orthorhombic Sc2SrS4 [Pnma, no. 62], H interstitial (H_i), growth conditions most conducive to defect formation / ML-r²SCAN with HSE06 band edges (remark: further charges may be stable) / formation energy with Fermi level in mid gap 1.40 eV
SrGaS3 [P-1], Sr on Ga's site, in the growth that favours it most / ML-r²SCAN+rVV10 with HSE06 band edges (remark: further charges may be stable) / formation energy with Fermi level in mid gap 1.82 eV